| formula | space group | case | method | remark | result |
|---|---|---|---|---|---|
| Ti3Se3Te | P63/m | (21-30) surface | ML-r2SCAN | - | surface energy σ 0.6 J m⁻² |
| junction between ZnO and Mg0.1875Cd0.125Zn0.6875O grown on AlN(0001) | - | - | ML-HSE06 + spin-orbit coupling | this method failed a lab check | conduction band discontinuity ΔEc (positive if higher in Mg0.1875Cd0.125Zn0.6875O) -0.1 eV |
| AuSn/β-Ga2O3(010) | - | - | ML-r2SCAN | - | interfacial energy 1.4 J m⁻² |
| ZnGa2O4 | Fd-3m | Zn migration by the interstitial mechanism, charge: 2, path: the easiest | ML-r2SCAN on a learned potential's paths | - | diffusion barrier 0.2 eV |
| Na2Sm2IrO7 | R-3c | - | ML-HSE06 | - | high-frequency dielectric constant 4.7 |
| Sb57Se40Ge3 glass | - | - | ML-r2SCAN+rVV10 | a learned potential made the glass | material density 5.6 g/cm³ |
| CuSe6Si2Ti | C2, #5 | (010) surface plane | ML-r2SCAN | - | E_vac − E_VBM 5.4 eV |
| B3O6Y | Ibam, #72 | at 300 K | ML-r2SCAN | - | isotopically pure lattice thermal conductivity 7 W m⁻¹ K⁻¹ |